Estimates, from a fitted model

Columns: ML-estimated band gap [electron-volts]; ML-estimated static dielectric constant
SnBr1.3Te0.7, 1.70, 27.1
BiFe0.99Ni0.01O3, 2.26, 41.5
Cs4SnBr6, 3.64, 7.9
HfMnNiO4, 3.19, 12.9
Sr2ZnO2I2, 4.12, 9.2
Sm2O2.85S0.15, 4.60, 17.4
In0.82Ga0.18As0.9P0.1, 0.64, 14.8
NiV3Se6, 0.28, 19.0